Estimates, from a fitted model

compound | ML-estimated bulk modulus [GPa]
Ti₂Te₃S: 32.9
Ir₂B₃: 314
Eu2YCu3O7: 116
CaOF: 94
ZrLa₂O₅: 129
InO2: 187
GaCoO3: 221
Ca₃LaTa₆CuSn: 87
Rb2MnO2: 39.1
Ni₀.₀₁Ba₀.₉₉: 9.2
Zn₃As₂H₄O₁₀: 61
La₅V₅O₁₇: 151
Bi₅AsO₁₀: 66
Ta₀.₂Mo₀.₈: 253
Sc5GeI8: 26.1
FeCrO₄ (ferrous chromate): 70
Ca₃Ti₆V₄Zn₅O₃₀: 108
Ca3Zr3Fe6Si7C2: 132
Na₃Co₃Ag₄S₈: 39.6
Ba0.8Co0.2Br2: 23.8
Al₆C₇H₂Sc₂Tb₂: 134
SmO₂: 167
C₄N: 56
KH0.63Br0.37: 16.8
PbAl₂Ge₂O₈: 73
PtGe3: 123
Sm₄Ga₂O₉: 129
GeC (germanium carbide): 198
KNdO₂: 76
Cd₀.₅Mg₀.₅O: 147
NaV(IrO₃)₂: 163
Ni3Te2Au: 85